LaCrO4 (space group I41/amd) by ML-r²SCAN+U → compression modulus 116 GPa
Ta3H2Te3 (space group Pbcm) by ML-DFT (r2SCAN) → compression modulus 35.3 GPa
Hf3Mn2Al3Co2Si5 (space group P212121) by ML-DFT (r2SCAN) → compression modulus 152 GPa
C24H20AsI (space group I-42d) by ML-DFT (PBEsol) → compression modulus 9.8 GPa
Zn5Nb4Y (space group P4/mmm) by ML-DFT (r2SCAN) → compression modulus 122 GPa
Zn2CdMgSe4 (space group I-4) by ML-DFT (r2SCAN) → compression modulus 57 GPa
V5C3As2 (space group R-3m) by ML-DFT (r2SCAN) → compression modulus 221 GPa
Mo3Ti2 (space group R-3m) by ML-r²SCAN+rVV10 → compression modulus 199 GPa